All values below are estimates from a machine-learned model of what the named method would give, not calculations or measurements. Some random noise has been added.

For reference, the surrogate r2SCAN work of separation after relaxation for the Pd(111)/rock salt-structured TiN(110) stack with manganese at a dose of 1.4e15 cm^-2 between the layers (remark: not checked against measurements) is about 4.2 J/m2.
The surrogate r²SCAN+rVV10 functional places the work of separation after relaxation for the Cu(111)/MnP-structured NiGe(210) boundary decorated with 1.1e15 manganese atoms per square centimetre (remark: this method has passed no lab check, and failed one on pairs that react) at 3.3 J/m2.
The surrogate r2SCAN prediction for the film-substrate work of separation (including relaxation, with the impurity remaining on the surface where it is more stable) of an interface holding chlorine at 10.2 atoms per nm² between Ag(001) and Ta-terminated 211 MAX-structured Ta2AlC(0001) (remark: not checked against measurements) is 0.2 J/m2.
The surrogate r²SCAN+rVV10 data give the work of separation (relaxed, with the impurity staying on whichever surface gives the lower energy) for a layer of Co(0001) on a substrate of B-type pentoxide-structured Ta2O5(100) with 2.5 atoms/nm² of carbon sandwiched between them (remark: this method failed a lab check: a work of adhesion's change between two substrates) as 1.09 J/m2.
Method: surrogate r²SCAN+rVV10; property: work of separation (relaxed, with the impurity staying on whichever surface gives the lower energy); structure: the Ag(111)/anti-rutile-structured Ti2N(101) interface after the addition of chlorine impurities at 6.2e14 cm⁻² (remark: this method has passed no lab check, and failed one on pairs that react); value: about 0.4 J/m2.
Q: What is the surrogate r²SCAN+rVV10 work of separation for K(110)/TiAl-terminated antiperovskite-structured Ti3AlC(001) with an amount of carbon equivalent to 0.43 ML between film and substrate (remark: this method has passed no lab check, and failed one on pairs that react)? A: 0.6 J/m2.
Here the relaxed separation work for the Tl(0001)-on-CrB-structured NbB(111) interface carrying 7.3 atoms of fluorine per square nanometre (remark: not checked against measurements) is given by surrogate r2SCAN as 0.7 J/m2.
The surrogate r²SCAN+rVV10 number for the relaxed separation energy per unit area of the Nb(110)/B-terminated CuAl2-structured Ta2B(001) interface with 1.3e15 carbon atoms per square centimetre (remark: this method has passed no lab check, and failed one on pairs that react) is 3.9 J/m2.
